BeF2H2V2 [R3m] was studied in ML-DFT-PBEsol, where its B0 equals 77 GPa.

Within ML-r2SCAN+rVV10, TiAl(101) on C(111) (diamond structure) (remark: this method failed a lab check) is found to have a reversible work per unit area to separate the interface into two free surfaces of 2.14 J/m^2.

the AlAs0.5Sb0.5/AlP0.375Sb0.625 heterojunction, strained to InP (001) was studied in ML-HSE06 + spin-orbit coupling (remark: this method failed a lab check), where its valence band offset Ev(AlAs0.5Sb0.5) − Ev(AlP0.375Sb0.625) equals -0.06 eV.

Within ML-DFT-r2SCAN, the PtSi–GaN(0001) interface is found to have an interfacial energy of 1.01 J/m^2.

Within ML-HSE06 + spin-orbit coupling, the In0.875Ga0.125As/In0.6875Al0.25Ga0.0625As0.5P0.5 heterojunction, strained to GaAs0.5Sb0.5 (001) (remark: this method failed a lab check) is found to have a valence band offset Ev(In0.875Ga0.125As) − Ev(In0.6875Al0.25Ga0.0625As0.5P0.5) of 0.42 eV.

Within ML-r2SCAN+rVV10, WSi2N4 monolayer on a TiS2 electrode is found to have an energy per unit area to separate the interface into unrelaxed slabs of 0.30 J/m^2.

Within ML-r2SCAN with HSE06's shift, amorphous Si70Al30 oxynitride with 9% N (remark: a learned potential made the glass; this method failed a lab check) is found to have a predicted Tauc band gap of 6.22 eV.

The (010) surface of CuGeF6 [P-1] (from the bulk band edges) was studied in ML-DFT-HSE06, where its ionisation energy equals 10.48 eV.

AsBaIn2 [P4/mmm] was studied in ML-r2SCAN+rVV10, where its shear modulus G equals 22.0 GPa.

Cs3ScBi2S6 [C2/m] was studied in ML-r2SCAN+rVV10, where its effective mass of electrons equals 0.55 m₀.

Nb3Ga2CoSn3 [P-62m] was studied in ML-DFT-r2SCAN, where its shear modulus G equals 60 GPa.

MoO4S2 [P4/nmm] was studied in ML-r2SCAN+U, where its predicted band-gap energy equals 0.32 eV.

a-W–Si (35 at.% W and 65 at.% Si, 2.255 g/cm3) was studied in ML-r2SCAN+rVV10 (remark: a learned potential made the glass), where its elastic modulus (E) equals 171 GPa.

Ge/Au site exchange in Au2Ge2Y [P4/nmm] (charge: 0) was studied in ML-DFT-r2SCAN, where its ΔE for site exchange of a nearby atom pair equals 0.52 eV.

Within ML-DFT-r2SCAN, a neutral Se vacancy in Cs2Se [Fm-3m] (Se-rich) is found to have an E_form of 4.33 eV.

a (0 0 1)-oriented Al4Ge9N18Sr3 surface [C2] was studied in an ML model of the study of adsorption in HSE06 (starting from r2SCAN's structures), where its ΔE_ads(NH) at the HSE06 level equals 0.52 eV.